Estimates for ideal, clean interfaces

According to estimated r2SCAN+rVV10, Fm-3m Ca(100) on Fd-3m YPt2(110) has a W_sep of 2.8 J/m².
At the estimated r2SCAN+rVV10 level, a SrSi6N8(100)/Ca2Ge(100) stack shows a W_sep of 2 J/m².
At the estimated r2SCAN+rVV10 level, a Rh(111)/TaSb2(10-1) stack shows a W_sep of 2.7 J/m².
At the estimated r2SCAN+rVV10 level, a Pt(111)/PrOCl(001) stack (remark: this method failed a lab check: work of separation) shows a W_sep of 0.6 J/m².
According to estimated r2SCAN+rVV10, a NaN3(11-20)/NiSi3P4(100) stack has a W_sep of 0.2 J/m².
According to estimated r2SCAN+rVV10, a SiGe(110)/AlInN2(100) [wurtzite (11-20)] stack has a W_sep of 2.2 J/m².
According to estimated r2SCAN+rVV10, a Ti3AlC2(0001)/CuInS2(101) stack (remark: this method failed a lab check: work of separation) has a W_sep of 3.6 J/m².
According to estimated r2SCAN+rVV10, a LaPd3(100)/SrTiO3(100) stack (remark: this method failed a lab check: work of separation) has a W_sep of 1.6 J/m².
At the estimated r2SCAN+rVV10 level, a Cu3Au(110)/ErMg(111) stack shows a W_sep of 3.2 J/m².
At the estimated r2SCAN+rVV10 level, Cd(0001) on AlF3(11−20) (rhombohedral trifluoride structure) (remark: this method failed a lab check: a work of adhesion's change between two substrates) shows a W_sep of 0.2 J/m².
According to estimated r2SCAN+rVV10, Fm-3m LaMg3(100) on P63/mmc Ta4AlC3(0001) has a W_sep of 2.4 J/m².
According to estimated r2SCAN+rVV10, a Ni3Si(111)/Ba2CaWO6(001) stack (remark: this method failed a lab check: work of separation) has a W_sep of 1.4 J/m².
At the estimated r2SCAN+rVV10 level, a GeSb2Te4(0001)/ZnGeO3(0001) stack shows a W_sep of 0.4 J/m².